Surrogate-model predictions for real and hypothetical materials

At the ML-HSE06 + spin-orbit coupling level, the Si₀.₀₉₃₇₅Ge₀.₈₄₃₇₅Sn₀.₀₆₂₅–Si₀.₇₁₈₇₅Ge₀.₂₅Sn₀.₀₃₁₂₅ heterointerface (substrate: GaAs(001)) (remark: this method failed a lab check) shows a conduction band step from Si₀.₀₉₃₇₅Ge₀.₈₄₃₇₅Sn₀.₀₆₂₅ to Si₀.₇₁₈₇₅Ge₀.₂₅Sn₀.₀₃₁₂₅ of -0.4 eV.
According to ML-HSE06 + spin-orbit coupling, GaSb/Al0.875Ga0.125Sb on GaAs(001) (remark: this method failed a lab check) has a valence band step from Al₀.₈₇₅Ga₀.₁₂₅Sb to GaSb of 0.4 eV.
According to ML-r²SCAN+U, triclinic SrNi₉O₁₀ (P1̄) has a predicted Eg of 2.8 eV.
At the ML-r²SCAN+rVV10 with HSE06 band edges level, a P4₂/mnm RuO₂(101)/F4̄3m AlSb(110) stack (remark: this method failed a lab check) shows a Schottky barrier height for electrons of 1.1 eV.
According to ML-r²SCAN+rVV10 with HSE06 band edges, Pnma ThSe2(100) on P-3m1 SrMg2As2(0001), fit 2 has a valence band step from SrMg₂As₂ to ThSe₂ of -1.1 eV.
At the ML-HSEsol level, rhombohedral Ba₈Hf₃Ti₅O₂₄ (R3̄m) shows a predicted Eg of 4.1 eV.
At the ML-hybrid DFT (HSE06) level, N_O in orthorhombic LiNb₃O₈ (Cmcm) (remark: further charges may be stable) shows an ε(0/-) − Ev of 1.5 eV.
According to ML-HSE06 with spin-orbit coupling, monoclinic BaPd₃Sb₂ (C2/m) has a predicted Eg of 0.0 eV.
According to ML-DFT (r2SCAN), orthorhombic MnCu₆Rh₅ (Immm) has a ħω_p of 4.1 eV.
At the ML-r²SCAN+rVV10 with HSE06 band edges level, the Ag(110)/single-layer h-BN junction (remark: this method failed a lab check) shows a Schottky barrier height for electrons of 2.3 eV.
According to ML-r²SCAN+rVV10, Amm2 BaTiO₃(010) covered by Pmmn Cu₃Al(100) (remark: this method failed a lab check) has an interface separation energy of 1.2 J/m2.
According to an ML model of a learned potential, glassy silicon magnesium titanium oxynitride (Mg/(Si+Mg+Ti) = 0.38, Ti/(Si+Mg+Ti) = 0.08, N/(N+O) = 0.1) has a density (d) of 2.7 g/cm³.
According to ML-r²SCAN with HSE06 band edges, interstitial Y in AlY3O6 (C2) (remark: further charges may be stable) has an ε(0/-) − Ev of 5.3 eV.
At the ML-DFT (r2SCAN) level, a-SiO₂/a-HfO₂ (oxide layer: 75% Pr + 25% Ge) (remark: a learned potential made the glass; this method failed a lab check; the HfO2 is largely crystalline) shows a ΔVt of -0.49 V.
According to ML-r²SCAN+rVV10 with HSE06 band edges, a P4₁2₁2 TeO₂(101)/P4₂/nmc ZrO₂(001) stack has a valence band step from ZrO₂ to TeO₂ of 1.1 eV.
At the ML-r²SCAN with HSE06 band edges level, the ZrNi/CdTe(001) interface (remark: this method failed a lab check) shows a Schottky barrier height for electrons of 0.4 eV.
According to ML-hybrid DFT (HSE06), triclinic K₃Np₂Cu₆NiO₁₂ (P1̄) has a predicted Eg of 2.5 eV.
At the ML-DFT (r2SCAN) level, a (001) slab of triclinic Sr₈Ga₃ (P1̄) shows a specific surface energy of 0.5 J/m2.
At the ML-HSE06 + spin-orbit coupling level, the Ge₀.₁₅₆₂₅Si₀.₈₄₃₇₅–Ge₀.₈₄₃₇₅Si₀.₁₅₆₂₅ heterointerface (substrate: Si(110)) (remark: this method failed a lab check) shows a valence band step from Si₀.₁₅₆₂₅Ge₀.₈₄₃₇₅ to Si₀.₈₄₃₇₅Ge₀.₁₅₆₂₅ of -0.7 eV.
According to ML-r²SCAN+D4, monoclinic Ti₄CN₂ (P2/c) has an enthalpy of formation of -1.5 eV per atom.
At the ML-DFT (r2SCAN) level, monoclinic Sr₂Bi₂O₅ (P2₁/m) shows a conduction-band effective mass of 0.8 m_e.
At the ML-hybrid DFT (HSE06) level, orthorhombic ThZnGaS₃ (Cmcm) shows a predicted Eg of 1.8 eV.
At the ML-DD-RSH-CAM level, Npᵢ in cubic NaNpF₆ (Fm3̄m) (remark: further charges may be stable) shows an ε(0/-) − Ev of 6.5 eV.
At the ML-r²SCAN+rVV10 level, I4/m Ti₄O₅(001) covered by Pnma PdGe(111) (remark: this method failed a lab check) shows an interface separation energy of 1.9 J/m2.